Rough figures, taken from calculations and perturbed at random

α-Al2O3 (space group R-3c, rhombohedral), pair made of a zirconium dopant on an aluminum site and a zinc dopant on an aluminum site (Zr_Al–Zn_Al) by approximate HSE06 -> transition level ε(+1/0) measured from the VBM 1.17 eV